Estimates, from a fitted model

We take the ML-estimated microhardness of Co1.81Cr0.19FeGe to be 11 GPa.

We take the ML-estimated microhardness of Lu5Eu3O12 to be 13 GPa.

We take the ML-estimated microhardness of Ti0.8Hf0.2C (space group #225) to be 29 GPa.

We take the ML-estimated microhardness of Bi1.37Sb0.55Pt0.94Rh0.06 to be 4.8 GPa.